Output of a DFT surrogate.

NaSmUO5 (P21/c), (10-2) surface | ML-r²SCAN (remark: 4f levels left out) | valence band maximum below the vacuum level 5.7 eV
Ca$_{5}$PbS$_{6}$ (C2/m), (40$\bar{1}$) surface plane | ML-r²SCAN | valence band maximum below the vacuum level 4.9 eV
Ga$_{5}$As$_{3}$Te$_{3}$ (Cm), (110) surface plane | ML-r2SCAN+rVV10 | valence band maximum below the vacuum level 5.2 eV
Cs$_{2}$RbBi$_{2}$TaV$_{2}$O$_{12}$ (C2/c), (010) surface plane | ML-GGA-PBEsol | valence band maximum below the vacuum level 5.0 eV
Na$_{2}$CaBr$_{4}$ (Cmmm), (201) surface plane | ML-r2SCAN+rVV10 | valence band maximum below the vacuum level 6.9 eV
Ta$_{2}$TiTl$_{2}$SnO$_{12}$ (Amm2), (111) surface plane | ML-r²SCAN | valence band maximum below the vacuum level 7.1 eV
KGeIO$_{6}$ (P312), (0001) surface plane | ML-r²SCAN | valence band maximum below the vacuum level 5.4 eV
SrRuH$_{8}$ (I4mm), (112) surface plane | ML-r²SCAN | valence band maximum below the vacuum level 5.8 eV